Wherever a method is named below, the value is a machine-learned estimate of what it would give, not a calculation or measurement. Some random noise has been added.

Property: relaxed separation energy per unit area; system: monoclinic tungsten trioxide-structured WO$_{3}$(010) covered first with 1.2e15 carbon atoms per square centimetre and then with Re(0001) (remark: this method failed a lab check: a work of adhesion's change between two substrates); estimated r²SCAN+rVV10 value: 0.5 J/m².
The value we adopt for the estimated HSE06 association energy (neutral defects, positive if bound) of the Zr–Sn complex (ZrSi–SnGe) in zinc-blende Si0.5Ge0.5 (long-range-ordered alloy) is about 0.9 eV.
Property: binding energy E_b for neutral pair from neutral constituents (positive = bound); system: interstitial Fe next to interstitial Pt in zinc-blende SiGe (F-43m, an ordered alloy); estimated HSE06 value: 1.13 eV.
The entry for the Co(0001)/ZrO$_{2}$($\bar{1}$11) (baddeleyite type) interface after the addition of a sheet density of 1.1e15 sulfur atoms per cm² (remark: not checked against measurements) records the estimated r²SCAN relaxed film-substrate work of separation as 0.13 J/m².
With exchange and correlation described by estimated HSE06, the binding energy of the complex (isolated defects minus complex) for neutral pair from neutral constituents for phosphorus replacing hafnium neighboring a copper interstitial defect (P_{Hf}–Cu_{i}) in monoclinic hafnium oxide (P2_1/c) is 2.5 eV.
Our estimated r²SCAN+rVV10 estimate of the relaxed film-substrate work of separation for the interface between W(110) and Co-terminated FeSi-structured CoSi(111) containing carbon impurities at 7.0e14 cm⁻² (remark: this method has passed no lab check, and failed one on pairs that react) is 3.56 J/m².
Applied to a vacancy–beryllium defect pair (Va_Al–Be_Al) in B3 AlAs, estimated HSE06 gives the binding energy for neutral defects (energy released on pairing) as 0.30 eV.
